Calculated results with some random noise added

| Compound | Space group | System | Theory | Remark | Result |
|---|---|---|---|---|---|
| polar orthorhombic HfO2 | - | In diffusing interstitially, +3 charge state | approximate r²SCAN | r2SCAN's barrier changed by +0.53 eV from the smaller supercell to the larger, so it may not be converged in the cell's size | [0 0 1] migration barrier 2.11 eV |
| monoclinic ZrO2 | P21/c, No. 14 | Ca–Sr defect pair (Ca_{Zr}–Sr_{Zr}) | approximate HSE | the host may rearrange around Ca_Zr–Sr_Zr(-2) | E(2-/4-) - E_VBM 1.77 eV |
| 4H-SiC | P63mc | P on Si's site next to Sc on Si's site | approximate HSE | - | pairing energy for neutral pair from neutral constituents (positive if bound) 3.11 eV |
| bixbyite In2O3 | Ia-3 | Si on In's site next to interstitial O | approximate HSE | - | E(3+/2+) - E_VBM 0.35 eV |
| alpha-Al2O3 | R-3c, No. 167 | Cl–Y defect pair (Cl_{O}–Y_{Al}) | approximate HSE | - | pairing energy for (Cl_{O}-Y_{Al})^{1+} formed from Cl_{O}^{1+} + Y_{Al}^{0} (positive if bound) 0.18 eV |
| wurtzite AlN | P63mc | Zn on Al's site next to a vacancy of Al | approximate HSE | Zn_Al–v_Al can rearrange into a lower defect; v_Al can rearrange into a lower defect | pairing energy for (Zn_{Al}-v_{Al})^{1-} formed from Zn_{Al}^{1-} + v_{Al}^{0} (positive if bound) -0.22 eV |
| wurtzite GaN | P63mc | Mg on Ga's site next to a vacancy of N | approximate HSE | - | E_CBM - E(2+/0) 2.25 eV |